Machine-learning estimates, not calculations

[ML-r2SCAN] SiC (F-43m), interstitial W diffusion, 3C, charge +6: rate-limiting migration barrier = 3.42 eV
[ML-predicted HSE06] bixbyite Y2O3, O_i defect and interstitial K side by side (remark: shallow levels aren't counted): transition level above valence band (+1/-1) = 1.73 eV
[estimated HSE06] β-Ga2O3, C_O substitutional defect immediately neighbouring a single Y atom replacing Ga (remark: shallow levels aren't counted): +4/+3 level relative to the VBM = 2 eV
[ML-predicted HSE06] alpha-quartz SiO2, B-on-Si substitution and the C interstitial side by side: binding energy (positive if they attract) (B_Si(-1) + C_i(+1) → B_Si–C_i(0)) = 2.82 eV
[estimated HSE06] wurtzite AlN, Zr_Al substitution beside C at an Al site: charge-conserving binding energy for C_Al(-3) + Zr_Al(-1) → C_Al–Zr_Al(-4) = 2.39 eV
[surrogate HSE06] monoclinic ZrO2 (P21/c), complex of substitutional beryllium on the zirconium sublattice and a scandium atom occupying a zirconium site: pair binding energy for a Fermi level at the host's own trapped hole's level = 0.71 eV
[ML-HSE06] CuAu-type InGaAs2, In vacancy directly beside one La atom in place of a host In atom, an ordered alloy (remark: shallow levels aren't counted): transition level above valence band (-1/-2) = 0.51 eV
[surrogate r2SCAN] Cu2O, interstitial Sn in the +4 charge state, cuprite: energy barrier for diffusion (excluding formation) = 1.12 eV
[estimated HSE06] HfZrO4 (Pc), Ga_Hf-P_Zr complex, an ordered alloy: Fermi-level-dependent binding energy at the host's own trapped hole's level = 0.33 eV
[ML-estimated HSE06] zinc-blende ZnTe, Br_Te-Ge_Zn pair: binding energy evaluated at the valence band's top = -0.76 eV
[ML-predicted HSE06] wurtzite ZnO (P63mc), Nb_Zn-Si_Zn complex (remark: shallow levels aren't counted): E(+5/+4) − E_VBM = 0.95 eV
[surrogate HSE06] o-HfO2 (Pca21), Na_Hf substitutional defect directly beside the W-on-Hf substitution (remark: shallow levels aren't counted): -6/-7 thermodynamic level (from VBM) = 5.67 eV
[ML-predicted HSE06] Al2O3 (R-3c), migration of interstitial N, corundum, charge -1: migration enthalpy = 2.01 eV
[ML-HSE06] cubic BN, Na_B–V_B pair with charge -5: kinetic barrier to long-range diffusion = 3.36 eV
[ML-HSE06] diamond cubic Si (Fd-3m), nearest-neighbour configuration of the Be interstitial and Pd substituting for Si: pair binding energy at total charge 0 = 1.17 eV
[ML-estimated HSE06] bixbyite In2O3, S replacing an O atom next to a Zr atom occupying an In site: binding energy (positive if they attract) (S_O(+6) + Zr_In(+1) → S_O–Zr_In(+7)) = -1.63 eV
[ML-HSE06] hexagonal GaN, first-neighbour pair formed by a single Sn atom replacing Ga and a single In atom replacing Ga: complex binding energy with E_F at mid-gap = -0.02 eV
[ML-r2SCAN] hafnon, HfSiO4, Ar in interstitial configuration [0]: migration enthalpy = 0.18 eV
[ML-r2SCAN] GeO2 (P42/mnm), Cr migration by the interstitial mechanism, rutile, charge +2: diffusion barrier = 1.41 eV
[ML-estimated HSE06] bulk 2H-WS2, 1NN complex of a single As atom replacing W with the Ag-on-W substitution: binding energy (positive if they attract) (Ag_W(0) + As_W(0) → Ag_W–As_W(0)) = 0.38 eV
[estimated r2SCAN] LaAlO3 (R-3c), B interstitial with charge -1, rhombohedral: diffusion barrier = 1.64 eV
[ML-HSE06] beta-Si3N4, Li_i defect in the first coordination shell of La on the Si sublattice: binding energy for La_Si(-1) + Li_i(-1) → La_Si–Li_i(-2) = 0.17 eV
[ML-estimated HSE06] germanium, Zn substituting for Ge adjacent to the O interstitial (remark: shallow levels aren't counted): thermodynamic charge transition level (0/-1) from the valence band = 0.08 eV
[ML-r2SCAN] hexagonal La2O3, interstitially diffusing C carrying total charge 0: migration barrier = 1.64 eV